Estimated by a model fitted to DFT

1. hexagonal Pd2Si(11-21) on α-Th(100): ML-r2SCAN+rVV10 work of interfacial separation 3.01 J m⁻²
2. α-Ti2Se(100) on tetragonal Ni2B(110): ML-r2SCAN+rVV10 work of interfacial separation 3.86 J m⁻²
3. Im-3m W(111) on R-3m PdCoO2(0001): ML-r2SCAN+rVV10 work of interfacial separation 5.51 J m⁻²
4. La(001) deposited on rock salt-structured NaF(001): ML-r2SCAN+rVV10 (remark: this method failed a lab check: a work of adhesion's change between two substrates) work of separation (WoS) 0.36 J m⁻²
5. Immm Na2PtO2(011) on Cmcm TlI(010): ML-r2SCAN+rVV10 work of interfacial separation 0.64 J m⁻²
6. Rh(001) on N-ended Ta2N(−12−11) (ε-Fe2N structure): ML-r2SCAN+rVV10 (remark: this method has passed no lab check, and failed one on pairs that react) work of separation (WoS) 4.87 J m⁻²
7. hexagonal CuS(0001) on trigonal Li2ZrF6(10-11): ML-r2SCAN+rVV10 (remark: this method failed a lab check: work of separation) work of interfacial separation 0.29 J m⁻²
8. hexagonal WC(10-10) on tetragonal CuAu(101): ML-r2SCAN+rVV10 work of interfacial separation 2.91 J m⁻²